ML-r2SCAN+rVV10 with HSE06 band edges gives an orthorhombic YCrO3(100)/cubic ErNiSb(110) junction (remark: 4f levels left out) a valence band offset of the film with respect to the substrate of -2.82 eV.
ML-r2SCAN+rVV10 with HSE06 band edges gives an orthorhombic PtO2(100)/B1 MgO(100) junction a valence band offset of the film with respect to the substrate of 0.64 eV.
ML-r2SCAN+rVV10 with HSE06 band edges predicts that I-42d CaGeN2(110) on P63/mmc WSe2(0001) has a valence band offset of the film with respect to the substrate of -0.06 eV.
ML-r2SCAN+rVV10 with HSE06 band edges gives a cubic LaN(100)/cubic KMnF3(110) junction a valence band offset of the film with respect to the substrate of 2.63 eV.
ML-r2SCAN+rVV10 with HSE06 band edges gives a rhombohedral BaNiF6(11-20)/monoclinic HfO2(11-1) junction a valence band offset of the film with respect to the substrate of -2.68 eV.
ML-r2SCAN+rVV10 with HSE06 band edges gives a tetragonal AgInSe2(110)/tetragonal AgAlS2(110) junction a valence band offset of the film with respect to the substrate of 0.81 eV.
ML-r2SCAN+rVV10 with HSE06 band edges predicts that a cubic SrF2(111)/hexagonal CrSi2(10-10) junction has a valence band offset of the film with respect to the substrate of -6.28 eV.
ML-r2SCAN+rVV10 with HSE06 band edges gives a rhombohedral Fe2O3(0001)/trigonal Se(10-10) junction a valence band offset of the film with respect to the substrate of -0.48 eV.
ML-r2SCAN+rVV10 with HSE06 band edges predicts that a C54 RuAl2(111)/tetragonal ScVO4(100) junction has a valence band offset of the film with respect to the substrate of 4.05 eV.
ML-r2SCAN+rVV10 with HSE06 band edges gives a cubic CsCl(110)/cubic perovskite RbCaF3(100) junction, fit 2 a valence band offset of the film with respect to the substrate of 2.14 eV.
ML-r2SCAN+rVV10 with HSE06 band edges gives a cubic GaP(110)/cubic InP(100) junction a valence band offset of the film with respect to the substrate of -0.10 eV.
ML-r2SCAN+rVV10 with HSE06 band edges predicts that a rhombohedral CaPtF6(01-12)/1:2 ordered perovskite Ba3MgNb2O9(01-11) junction has a valence band offset of the film with respect to the substrate of -1.17 eV.
ML-r2SCAN+rVV10 with HSE06 band edges gives a K2NiF4-type Ba2ZrS4(001)/cubic ScAuSn(110) junction a valence band offset of the film with respect to the substrate of -2.27 eV.
ML-r2SCAN+rVV10 with HSE06 band edges gives a rhombohedral RbHoO2(0001)/tetragonal BaTiO3(100) junction (remark: 4f levels left out) a valence band offset of the film with respect to the substrate of 2.51 eV.
ML-r2SCAN+rVV10 with HSE06 band edges predicts that a cubic GaAs(110)/tetragonal CdGeAs2(100) junction has a valence band offset of the film with respect to the substrate of -0.16 eV.
ML-r2SCAN+rVV10 with HSE06 band edges gives P4/nmm Bi2OS2(001) on F-43m InP(100), fit 2 a valence band offset of the film with respect to the substrate of -0.73 eV.
ML-r2SCAN+rVV10 with HSE06 band edges gives Pmc21 AlGaN2(100) [wurtzite (11-20)] on P-3m1 BaMg2Sb2(10-11) a valence band offset of the film with respect to the substrate of -2.04 eV.
ML-r2SCAN+rVV10 with HSE06 band edges predicts that an orthorhombic PbO(100)/monoclinic V2O5(001) junction has a valence band offset of the film with respect to the substrate of 2.05 eV.
ML-r2SCAN+rVV10 with HSE06 band edges gives a cubic Si(111)/hexagonal LiO(10-12) junction a valence band offset of the film with respect to the substrate of 2.10 eV.
ML-r2SCAN+rVV10 with HSE06 band edges gives a trigonal La2O2S(01-11)/cubic GaAs(110) junction a valence band offset of the film with respect to the substrate of -1.97 eV.
ML-r2SCAN+rVV10 with HSE06 band edges gives a trigonal Ag2BaS2(0001)/cubic YNiBi(110) junction a valence band offset of the film with respect to the substrate of -1.76 eV.
ML-r2SCAN+rVV10 with HSE06 band edges predicts that Fm-3m PbS(100) on C2/c ZrMo2O8(001) has a valence band offset of the film with respect to the substrate of 3.92 eV.
ML-r2SCAN+rVV10 with HSE06 band edges predicts that an orthorhombic RuSb2(101)/orthorhombic SrCO3(101) junction has a valence band offset of the film with respect to the substrate of 3.22 eV.
ML-r2SCAN+rVV10 with HSE06 band edges predicts that a trigonal Se(10-10)/tetragonal Ga2AsP(001) [zincblende (100)] junction, fit 4 has a valence band offset of the film with respect to the substrate of -0.27 eV.
ML-r2SCAN+rVV10 with HSE06 band edges gives a tetragonal AlGaAs2(100) [zincblende (110)]/rhombohedral NaTmS2(10-14) junction (remark: 4f levels left out) a valence band offset of the film with respect to the substrate of 1.75 eV.
ML-r2SCAN+rVV10 with HSE06 band edges predicts that a tetragonal NaMgAs(101)/α-B6O(01-12) junction has a valence band offset of the film with respect to the substrate of 0.49 eV.
ML-r2SCAN+rVV10 with HSE06 band edges predicts that a rhombohedral Bi2Se3(0001)/orthorhombic GdScO3(110) junction (remark: 4f levels left out) has a valence band offset of the film with respect to the substrate of 0.64 eV.
ML-r2SCAN+rVV10 with HSE06 band edges predicts that a zircon-type HfSiO4(110)/hexagonal MoTe2(0001) junction has a valence band offset of the film with respect to the substrate of -4.39 eV.
ML-r2SCAN+rVV10 with HSE06 band edges gives R-3m Sb2Te2Se(0001) on F-43m GaP(110) a valence band offset of the film with respect to the substrate of 0.65 eV.
ML-r2SCAN+rVV10 with HSE06 band edges predicts that a rhombohedral RbLuSe2(0001)/tetragonal BaSrTi2O6(110) [perovskite (100)] junction has a valence band offset of the film with respect to the substrate of 3.02 eV.
ML-r2SCAN+rVV10 with HSE06 band edges predicts that a cubic ZnSe(110)/K2NiF4-type Ba2ZrS4(001) junction has a valence band offset of the film with respect to the substrate of 0.36 eV.
ML-r2SCAN+rVV10 with HSE06 band edges gives a cubic BaSe(100)/cubic Ag2MoO4(110) junction a valence band offset of the film with respect to the substrate of 0.88 eV.